# Learned estimates of DFT results

[ML-r2SCAN+rVV10] In (101)/CrB-structured TaB (101) stack (remark: this method failed a lab check): work of separation = 2.32 J/m²
[ML-r2SCAN+rVV10] Ni (001)/MnP-structured NiSi (011) stack (remark: this method failed a lab check): work of separation = 4.10 J/m²
[ML-r2SCAN+rVV10] Fe (110)/WSi-ended W5Si3-structured W5Si3 (110) stack (remark: this method failed a lab check): work of separation = 4.70 J/m²
[ML-r2SCAN+rVV10] NiAl(110) on Ga2O3(100) (β-gallia structure) (remark: this method failed a lab check): work of separation = 0.86 J/m²